Formula, Space group, Case, Theory, Remark, Result
Sr2Pd6AlAs, "R-3m, #166", -, ML-r2SCAN, -, plasma energy 1.66 eV
In0.5Al0.5As0.5625Sb0.4375–Al0.375Ga0.625P0.5Sb0.5 heterointerface grown on GaAs(001), -, -, ML-HSE06+SOC, this method failed a lab check, E_c(Al0.375Ga0.625P0.5Sb0.5) - E_c(In0.5Al0.5As0.5625Sb0.4375) 0.15 eV
P63/mmc V2AlC(0001) on Pnma InSbS3(001), -, -, ML-r2SCAN+rVV10 with HSE06 band edges, this method failed a lab check, Schottky barrier height for electrons 0.57 eV
β-Al0.5Ga1.5O3–β-Al0.5In0.5GaO3 heterointerface grown on β-AlGaO3(−201), -, -, an ML model of a dielectric-dependent hybrid+SOC, this method failed a lab check, E_v(β-Al0.5Ga1.5O3) - E_v(β-Al0.5In0.5GaO3) -0.51 eV
film of amorphous Sb0.5Zr0.5O1.37N0.59 on 1L-WSe2, -, -, ML-r2SCAN with hybrid band edges, a learned potential made the glass; this method failed a lab check, conduction band offset (Sb0.5Zr0.5O1.37N0.59 relative to WSe2) 0.41 eV
In0.125Al0.625Ga0.25N–In0.3125Al0.25Ga0.4375N heterointerface grown on AlN(10−10), -, -, ML-HSE06+SOC, this method failed a lab check, E_v(In0.125Al0.625Ga0.25N) - E_v(In0.3125Al0.25Ga0.4375N) -0.49 eV
Zn3Al2S6, "C2, #5", -, ML-HSE06, -, ε_∞ 4.84
Pd (100)/1L-PdSe2 contact, -, -, ML-r2SCAN+rVV10, -, W_ad (unrelaxed) 1.92 J/m²
In0.0625Ga0.9375As0.75Sb0.25–CdSe heterointerface grown on InP(110), -, -, ML-HSE06+SOC, this method failed a lab check, E_c(CdSe) - E_c(In0.0625Ga0.9375As0.75Sb0.25) -0.17 eV
Ta5Mn4Ru, "P4/mmm, #123", -, ML-r2SCAN, -, enthalpy of formation -0.20 eV per atom
C9H3GaCl4F2Zr2, "P-1, #2", -, ML-r2SCAN+rVV10, -, effective hole mass 3.4 mₑ
K2NaAlAs2, "Ibam, #72", -, ML-r2SCAN+rVV10, -, rigidity modulus 16.7 GPa
TiNi/H-terminated diamond (100) interface, -, -, ML-r2SCAN, -, specific interfacial energy 2.12 J/m²
InBS3, Pna21, -, ML-r2SCAN, -, ε_∞ 5.86
Pb3NpSc2Se6, "C2/m, #12", -, ML-r2SCAN+rVV10, -, effective hole mass 0.68 mₑ
PdBi2 (0001) surface, "P-3m1, #164", -, ML-r2SCAN+rVV10, -, surface formation energy 0.43 J/m²
CaRh2O4, "P2/m, #10", -, ML-HSE06, -, ε(0) 10.3
Rb4Sr3Zn3Sn5Au7, "I4/mmm, #139", -, ML-r2SCAN, -, bulk resistivity at room temperature 57 μΩ-cm
amorphous Lu86Hf14 oxynitride with 48% N, -, -, ML-r2SCAN+rVV10, a learned potential made the glass, ΔE_f -2.66 eV per atom
P6_3mc AlN (0001)A on Fm-3m CaO (100), -, -, ML-r2SCAN+rVV10 with HSE06 band edges, -, E_v(AlN) - E_v(CaO) 0.96 eV
In0.25Al0.75N–Mg0.375Zn0.625O heterointerface grown on GaN(0001), -, -, ML-HSE06+SOC, this method failed a lab check, E_v(In0.25Al0.75N) - E_v(Mg0.375Zn0.625O) 0.07 eV
CaTaMnN3, "I222, #23", -, ML-r2SCAN, -, enthalpy of formation -1.12 eV per atom
TiCuSb2Te5, "Cm, #8", -, ML-r2SCAN, -, enthalpy of formation -0.29 eV per atom
Sr0.5Pb0.5Zr0.25Ti0.75O3–LaScO3 heterointerface grown on SrTiO3(001), -, -, an ML model of a dielectric-dependent hybrid+SOC, this method failed a lab check, E_c(LaScO3) - E_c(Sr0.5Pb0.5Zr0.25Ti0.75O3) 2.69 eV
BaCa2ZnS4, Cmcm, -, ML-r2SCAN, -, estimated bandgap energy 2.47 eV
Mg3Be7H20, "P2_1, #4", v(H) defect, ML-r2SCAN with HSE06 band edges, further charges may be stable, (+/0) thermodynamic transition level above the valence band edge 3.45 eV
Li2Y2PaS6 (100) surface, "Cmc2_1, #36", -, an ML model of the study of adsorption in HSE06+D4 (starting from r2SCAN's structures), -, energy of adsorption of CO from the D4-corrected HSE06 hybrid functional -0.82 eV
β-Al1.25In0.25Ga0.5O3–β-AlIn0.25Ga0.75O3 heterointerface grown on β-Al1.5Ga0.5O3(001), -, -, an ML model of a dielectric-dependent hybrid+SOC, this method failed a lab check, E_c(β-AlIn0.25Ga0.75O3) - E_c(β-Al1.25In0.25Ga0.5O3) -0.13 eV
Li2Te (111) surface, "Fm-3m, #225", from the bulk band edges, ML-r2SCAN, -, ionization energy 4.63 eV
Ca4AlFe2BiO12, C2/m, -, ML-PBEsol+U, without LO-TO splitting, top zone-centre optical mode 710 cm-1
RhO2/O-terminated diamond (100) interface, -, -, ML-r2SCAN, -, specific interfacial energy -1.49 J/m²
YIrSr, "P-62m, #189", -, ML-r2SCAN, -, bulk modulus 64 GPa